ML estimates for known or invented materials.

| crystal | functional | remark | electron barrier [eV] |
|---|---|---|---|
| Ta2Ni on AlN(10-10) | ML-r2SCAN with HSE06 band edges | this method failed a lab check | 2.60 |
| MgIr2 on Ge(001) | ML-r2SCAN with HSE06 band edges | this method failed a lab check | 0.54 |
| PtGe2 on 4H-SiC(0001) | ML-r2SCAN with HSE06 band edges | this method failed a lab check | 1.65 |
| Ti5Si3/GaN (0001) | ML-r2SCAN with HSE06 band edges | this method failed a lab check | 0.25 |
| Be/4H-SiC (000-1) | ML-r2SCAN with HSE06 band edges | this method failed a lab check | 2.05 |
| ScRh on H-terminated diamond(111) | ML-r2SCAN with HSE06 band edges | this method failed a lab check | 4.20 |
| YGe/AlN (000-1) | ML-r2SCAN with HSE06 band edges | this method failed a lab check | 2.57 |
| ScB12/3C-SiC (100) | ML-r2SCAN with HSE06 band edges | this method failed a lab check | 0.43 |
| Zr3Ir/4H-SiC (000-1) | ML-r2SCAN with HSE06 band edges | this method failed a lab check | 1.32 |
| Mo3Si on 4H-SiC(000-1) | ML-r2SCAN with HSE06 band edges | this method failed a lab check | 1.44 |
| NiSi/Ge (110) | ML-r2SCAN with HSE06 band edges | this method failed a lab check | 0.54 |
| GdSi/4H-SiC (0001) | ML-r2SCAN with HSE06 band edges | this method failed a lab check; 4f levels left out | 0.98 |
| ZrNi2Si2/ZnS (001) | ML-r2SCAN with HSE06 band edges | this method failed a lab check | 1.27 |
| Zr3Co/InGaP2 (001) | ML-r2SCAN with HSE06 band edges | this method failed a lab check | 0.67 |
| V2Ga5/BP (110) | ML-r2SCAN with HSE06 band edges | this method failed a lab check | 1.35 |
| La3Se4/InAlAs2 (001) | ML-r2SCAN with HSE06 band edges | this method failed a lab check | 0.35 |